Estimated by a model fitted to DFT

Calculations on interstitial Co next to interstitial Cu in wurtzite GaN (P63mc) with ML-hybrid DFT (HSE06) yield a pairing energy (energy released on pairing) for Coᵢ²⁺ + Cuᵢ⁺ ⇌ (Coᵢ–Cuᵢ)³⁺ of -0.55 eV. With surrogate hybrid DFT (HSE06), we obtain for a chlorine atom occupying an oxygen lattice site paired with a tungsten atom occupying an aluminum lattice site in sapphire (Al₂O₃) (remark: shallow levels aren't counted) a transition level ε(-/2-) measured down from the CBM of 0.8 eV. With surrogate hybrid DFT (HSE06), we obtain for a magnesium atom occupying a hafnium lattice site paired with a tungsten atom occupying a hafnium lattice site in ferroelectric orthorhombic HfO₂ (remark: shallow levels aren't counted) a transition level ε(3-/5-) measured from the VBM of 5.45 eV. With surrogate hybrid DFT (HSE06), we obtain for a fluorine atom occupying a carbon lattice site paired with a sulfur atom occupying a carbon lattice site in 4H-SiC (P6₃mc, No. 186) a pairing energy (energy released on pairing) for F_{C}⁺ + S_{C}²⁺ ⇌ (F_{C}–S_{C})³⁺ of 0.16 eV. With estimated hybrid DFT (HSE06), we obtain for Ca on Al's site next to interstitial N in wurtzite AlN (P63mc) a pairing energy (energy released on pairing) for Ca_{Al}⁰ + Nᵢ⁺ ⇌ (Ca_{Al}–Nᵢ)⁺ of 1.24 eV. Calculations on a carbon atom occupying an oxygen lattice site paired with a tin atom occupying a zirconium lattice site in baddeleyite (ZrO₂) with ML-hybrid DFT (HSE06) (remark: shallow levels aren't counted) yield a transition level ε(4+/2+) measured from the VBM of 2.63 eV.